Surrogate-model predictions

| Compound | Symmetry | Case | Functional | Remark | Result |
|---|---|---|---|---|---|
| monoclinic HfO₂ | - | La-Ba pair (La_Hf–Ba_Hf) | surrogate HSE06 | - | pair binding energy (> 0 is attractive) for Fermi level at the host's own trapped hole's level 0.12 eV |
| hexagonal La₂O₃ | P3̄m1 | N-Ge pair (Nᵢ–Ge_La) | surrogate HSE06 | shallow levels aren't counted | (2+/0) transition level above the valence band 2.39 eV |
| α-Al₂O₃ | - | K-Cu pair (Kᵢ–Cuᵢ) | ML-HSE06 | - | pair binding energy (> 0 is attractive) for (Cuᵢ-Kᵢ) (q = -2) formed from Cuᵢ (q = -1) + Kᵢ (q = -1) 0.77 eV |
| 4H-SiC | - | Ti-Cl pair (Ti_Si–Cl_Si) | ML-HSE06 | - | pair binding energy (> 0 is attractive) for neutral defects 0.55 eV |
| diamond cubic Si | Fd3̄m | Na-As pair (Naᵢ–As_Si) | ML-HSE06 | - | pair binding energy (> 0 is attractive) for Fermi level at the valence band maximum -0.46 eV |
| rock-salt MgO | Fm3̄m | Mg-vacancy-assisted migration of Mg-site Ge, neutral charge state | surrogate r²SCAN | - | migration barrier 2.56 eV |
| diamond-cubic C | Fd3̄m | C-vacancy-assisted migration of C-site Zr, 2- charge state | surrogate r²SCAN | - | migration barrier 8.96 eV |
| diamond-cubic Ge | Fd-3m | interstitial Li next to interstitial O | surrogate HSE06 | - | pair binding energy (> 0 is attractive) for neutral defects 0.38 eV |